Estimates, from a fitted model

Each compound, then its ML-estimated atomic volume Ω [Å³]
RhIn₅Sc is 21.4
MgSnBa is 32.6
SiCu2H6Ba4N2F6 is 13.74
Mg₀.₉Hg₀.₁PSe₂S is 23.4
MoSmSe₄Cl is 26.0
GdZn₀.₉₇Mg₀.₀₃Sb is 23.9
P1̄ CuH₂TeO₅ is 10.33
Tl1.98As0.02B2Se7 is 24.9
PbHf₂C₂I₃N₄ is 25.1
Hg₂Cu is 18.89
Ru₂OB is 10.34
Cs₂SeMo₃O₁₂ is 16.36
NiBaAs is 24.1
Sm2Mg0.03In0.97Ge2 is 23.3
AlHW is 11.04
Ca4NiO5 is 12.66
Li₆.₇Mn₀.₃Sn₃ is 18.09
CrBa₂Si₃ is 25.9
AgCO₁₀RbSi₄ is 14.57
P2₁/m H₂Br₂NClO₇ is 14.47
Ti0.008Y0.192La0.2Pr0.2Dy0.2Yb0.2B6 is 10.09
Pm-3m LuRh3 is 15.80
NiPbS2O6 is 13.21
Hg₃ZrTe₂F₆ is 20.0